Predictions of a model fitted to DFT for known or invented materials:

| Formula | Space group | Method | Cohesive energy with spin-orbit coupling [eV/atom] |
|---|---|---|---|
| B6H20N2O9Ti | P-1, #2 | ML-r²SCAN+rVV10 | 4.40 |
| MnPtS2 | P-4b2, #117 | ML-DFT (r2SCAN) | 4.20 |
| AlAuGe2 | P4/mmm, #123 | ML-DFT (r2SCAN) | 3.63 |
| SbScSe2 | Cmmm, #65 | ML-r²SCAN+rVV10 | 4.20 |
| Ge2S6TaV | C2/m, #12 | ML-DFT (r2SCAN) | 4.51 |
| Rh3TiTe5 | P2/m | ML-DFT (r2SCAN) | 3.99 |
| La4B4Pt5Rh16 | Cmcm | ML-DFT (r2SCAN) | 5.75 |
| Ir2Sn4Y3 | Pmm2, #25 | ML-DFT (r2SCAN) | 4.90 |